# Surrogate-model predictions for materials that may not exist (not simulated directly)

[ML-r²SCAN shifted to the HSE06 gap] CsAsO2N2H4 [P43212]: ordinary-ray index of refraction at a wavelength of 589 nm = 1.67
[ML-r²SCAN+rVV10 shifted to the HSE06 gap] rhombohedral Ag3Sc3ZrTe8 [#166]: ordinary-ray index of refraction at a wavelength of 589 nm = 4.20
[ML-r²SCAN shifted to the HSE06 gap] tetragonal Lu2Si2O7 (lutetium disilicate) [#92]: ordinary-ray index of refraction at a wavelength of 589 nm = 1.77
[ML-r²SCAN+rVV10 shifted to the HSE06 gap] trigonal RbGeSbBr6 [#149]: ordinary-ray index of refraction at a wavelength of 589 nm = 2.25